Estimates, from a fitted model

Columns: ML-estimated fundamental gap [electron-volts]; ML-estimated Debye temperature [K]; ML-estimated enthalpy of formation [eV atom⁻¹]; ML-estimated incompressibility [GPa]; ML-estimated volume per atom [Å³]
AgSn0.6Sb0.4Se2 | 0.81 170 -0.28 46.9 24.8
HfS0.04Se1.96 | 1.22 190 -1.48 36.1 24.9
CdSnN2 (cadmium tin nitride) | 0.89 360 0.06 125 15.05
Sr2Ca(OH)6 | 6.06 360 -2.02 34.4 11.33
Sc0.3Hf2.7N4 | 1.88 470 -1.84 232 11.53
Ba2As1.46Sb0.54S5 | 1.94 220 -1.24 30.1 27.4
Ce5As2Se9Cl3 | 1.70 220 -1.73 49.8 26.2
Si0.18Sb0.82Te | 0.49 180 -0.15 36.7 30.7